Formula & Functional & Remark & V$_{t}$ shift [V] \\
\hline
a-SiO$_{2}$/a-HfO$_{2}$ interface with Sn–Nb oxide interlayer (cation ratio 75:25) & ML-r²SCAN & a learned potential made the glass; this method failed a lab check; the HfO2 is largely crystalline & -0.092 \\
amorphous SiO$_{2}$–HfO$_{2}$ dielectric stack incorporating an interlayer of vanadium oxide & ML-r²SCAN & a learned potential made the glass; this method failed a lab check; the HfO2 is largely crystalline & -0.233 \\
a-SiO$_{2}$/NbO_x/a-HfO$_{2}$ (3.6×10¹⁴ Nb atoms/cm² in the interlayer) & ML-r²SCAN & a learned potential made the glass; this method failed a lab check; the HfO2 is largely crystalline & -0.238 \\
amorphous SiO$_{2}$–HfO$_{2}$ dielectric stack incorporating an interlayer of thallium oxide & ML-r²SCAN & a learned potential made the glass; this method failed a lab check; the HfO2 is largely crystalline & -1.157 \\
a-SiO$_{2}$/a-HfO$_{2}$ interface with Nb–Eu oxide interlayer (cation ratio 75:25) & ML-r²SCAN & a learned potential made the glass; this method failed a lab check; the HfO2 is largely crystalline & -0.209 \\
amorphous SiO2/HfO2 with an oxide layer of 75% Ba and 25% Lu & ML-r²SCAN & a learned potential made the glass; this method failed a lab check; the HfO2 is largely crystalline & -1.128 \\
a-SiO$_{2}$/a-HfO$_{2}$ interface with Bi–Ge oxide interlayer (cation ratio 50:50) & ML-r²SCAN & a learned potential made the glass; this method failed a lab check; the HfO2 is largely crystalline & -0.489 \\
a-SiO$_{2}$/a-HfO$_{2}$ (oxide layer: 50% Gd + 50% Lu, 10.9×10¹⁴ cations/cm²) & ML-r²SCAN & a learned potential made the glass; this method failed a lab check; the HfO2 is largely crystalline & -0.345 \\
a-SiO$_{2}$/a-HfO$_{2}$ (oxide layer: 50% Lu + 50% Nb, 10.9×10¹⁴ cations/cm²) & ML-r²SCAN & a learned potential made the glass; this method failed a lab check; the HfO2 is largely crystalline & -0.066 \\
a-SiO$_{2}$/SnO_x/a-HfO$_{2}$ (3.6×10¹⁴ Sn atoms/cm² in the interlayer) & ML-r²SCAN & a learned potential made the glass; this method failed a lab check; the HfO2 is largely crystalline & -0.016 \\
amorphous SiO2/HfO2 with an oxide layer of 50% In and 50% Eu & ML-r²SCAN & a learned potential made the glass; this method failed a lab check; the HfO2 is largely crystalline & -0.296 \\
a-SiO$_{2}$/a-HfO$_{2}$ interface with Ho–Nb oxide interlayer (cation ratio 75:25) & ML-r²SCAN & a learned potential made the glass; this method failed a lab check; the HfO2 is largely crystalline & -0.228 \\
a-SiO$_{2}$/a-HfO$_{2}$ interface with Dy–Ra oxide interlayer (cation ratio 75:25) & ML-r²SCAN & a learned potential made the glass; this method failed a lab check; the HfO2 is largely crystalline & -0.604 \\
amorphous SiO2/HfO2 with an oxide layer of 75% Ga and 25% C & ML-r²SCAN & a learned potential made the glass; this method failed a lab check; the HfO2 is largely crystalline & 0.055 \\
amorphous SiO2/HfO2 with an oxide layer of Ge, at 10.9×10¹⁴ cations/cm² & ML-r²SCAN & a learned potential made the glass; this method failed a lab check; the HfO2 is largely crystalline & -0.060 \\
a-SiO$_{2}$/a-HfO$_{2}$ interface with Dy–Cs oxide interlayer (cation ratio 50:50) & ML-r²SCAN & a learned potential made the glass; this method failed a lab check; the HfO2 is largely crystalline & -1.158 \\
a-SiO$_{2}$/a-HfO$_{2}$ interface with Ho–B oxide interlayer (cation ratio 75:25) & ML-r²SCAN & a learned potential made the glass; this method failed a lab check; the HfO2 is largely crystalline & -0.279 \\
a-SiO$_{2}$/a-HfO$_{2}$ interface with Nb–Lu oxide interlayer (cation ratio 75:25) & ML-r²SCAN & a learned potential made the glass; this method failed a lab check; the HfO2 is largely crystalline & -0.095 \\
a-SiO$_{2}$/a-HfO$_{2}$ interface with Ba–P oxide interlayer (cation ratio 75:25) & ML-r²SCAN & a learned potential made the glass; this method failed a lab check; the HfO2 is largely crystalline & -1.180 \\
a-SiO$_{2}$/a-HfO$_{2}$ interface with P–Sr oxide interlayer (cation ratio 75:25) & ML-r²SCAN & a learned potential made the glass; this method failed a lab check; the HfO2 is largely crystalline & -0.615 \\
a-SiO$_{2}$/a-HfO$_{2}$ (oxide layer: 50% Ge + 50% Zr, 3.6×10¹⁴ cations/cm²) & ML-r²SCAN & a learned potential made the glass; this method failed a lab check; the HfO2 is largely crystalline & -0.083 \\
a-SiO$_{2}$/a-HfO$_{2}$ interface with Ho–In oxide interlayer (cation ratio 75:25) & ML-r²SCAN & a learned potential made the glass; this method failed a lab check; the HfO2 is largely crystalline & -0.281 \\
amorphous SiO2/HfO2 with an oxide layer of 75% Au and 25% Sc & ML-r²SCAN & a learned potential made the glass; this method failed a lab check; the HfO2 is largely crystalline & -0.548 \\
amorphous SiO2/HfO2 with an oxide layer of 50% Be and 50% Po, at 10.9×10¹⁴ cations/cm² & ML-r²SCAN & a learned potential made the glass; this method failed a lab check; the HfO2 is largely crystalline & -0.630 \\
a-SiO$_{2}$/a-HfO$_{2}$ interface with Tb–In oxide interlayer (cation ratio 75:25) & ML-r²SCAN & a learned potential made the glass; this method failed a lab check; the HfO2 is largely crystalline & -0.342 \\
a-SiO$_{2}$/a-HfO$_{2}$ interface with Po–Zr oxide interlayer (cation ratio 75:25) & ML-r²SCAN & a learned potential made the glass; this method failed a lab check; the HfO2 is largely crystalline & -0.782 \\
amorphous SiO2/HfO2 with an oxide layer of 75% Ca and 25% Lu & ML-r²SCAN & a learned potential made the glass; this method failed a lab check; the HfO2 is largely crystalline & -0.737 \\
a-SiO$_{2}$/a-HfO$_{2}$ interface with Y–Pa oxide interlayer (cation ratio 75:25) & ML-r²SCAN & a learned potential made the glass; this method failed a lab check; the HfO2 is largely crystalline & -0.267 \\
amorphous SiO2/HfO2 with an oxide layer of 75% Zr and 25% Pm & ML-r²SCAN & a learned potential made the glass; this method failed a lab check; the HfO2 is largely crystalline & -0.211 \\
a-SiO$_{2}$/a-HfO$_{2}$ interface with V–Ga oxide interlayer (cation ratio 75:25) & ML-r²SCAN & a learned potential made the glass; this method failed a lab check; the HfO2 is largely crystalline & -0.105 \\
a-SiO$_{2}$/a-HfO$_{2}$ interface with Sr–W oxide interlayer (cation ratio 75:25) & ML-r²SCAN & a learned potential made the glass; this method failed a lab check; the HfO2 is largely crystalline & -0.915 \\
a-SiO$_{2}$/a-HfO$_{2}$ interface with Pm–Pa oxide interlayer (cation ratio 75:25) & ML-r²SCAN & a learned potential made the glass; this method failed a lab check; the HfO2 is largely crystalline & -0.377 \\